Machine-learning estimates, not calculations

HfTe₂(0001) (P-3m1)/BaSiO₃(001) (P2₁2₁2₁)
functional: ML-estimated r²SCAN+rVV10
remark: this method failed a lab check: work of separation
work of separation: 0.3 J/m²

TaB₂(0001) (P6/mmm)/Mo(111) (Im-3m)
functional: ML-estimated r²SCAN+rVV10
work of separation: 5 J/m²

TiGe₂(111) (Fddd)/Gd₂BiO₂(103) (I4/mmm)
functional: ML-estimated r²SCAN+rVV10
work of separation: 1 J/m²

NbAu₂(10-11) (P6/mmm)/ScAlN₂(110) (Pmc2₁) [wurtzite (10-10)]
functional: ML-estimated r²SCAN+rVV10
remark: this method failed a lab check: work of separation
work of separation: 2.7 J/m²

Ca(100) (Fm-3m)/AlN(10-10) (P6₃mc)
functional: ML-estimated r²SCAN+rVV10
remark: this method failed a lab check: work of separation
work of separation: 1.7 J/m²

Co₂AlSi₂(01-11) (P-3m1)/Ba₂PbO₄(001) (I4/mmm)
functional: ML-estimated r²SCAN+rVV10
remark: this method failed a lab check: work of separation
work of separation: 1.5 J/m²

P63/mmc Nb4AlC3(0001) on R-3 CaSnO3(01-12)
functional: ML-estimated r²SCAN+rVV10
remark: this method failed a lab check: work of separation
work of separation: 2.6 J/m²

Zr₂InN(10-10) (P6₃/mmc)/Si(111) (Fd-3m)
functional: ML-estimated r²SCAN+rVV10
remark: this method failed a lab check: work of separation
work of separation: 2.2 J/m²

NiB(111) (Cmcm)/ScSi(001) (Cmcm)
functional: ML-estimated r²SCAN+rVV10
work of separation: 2.6 J/m²

Cu₂SnTe₃(010) (Imm2)/RbSmO₂(10-14) (R-3m)
functional: ML-estimated r²SCAN+rVV10
remark: this method failed a lab check: work of separation
work of separation: 0.6 J/m²

TiC(100) (Fm-3m)/CaF₂(110) (Fm-3m)
functional: ML-estimated r²SCAN+rVV10
remark: this method failed a lab check: work of separation
work of separation: 0.6 J/m²

Ge₂ON₂(110) (Cmc2₁)/Ga₂O₃(01-12) (R-3c)
functional: ML-estimated r²SCAN+rVV10
work of separation: 2.6 J/m²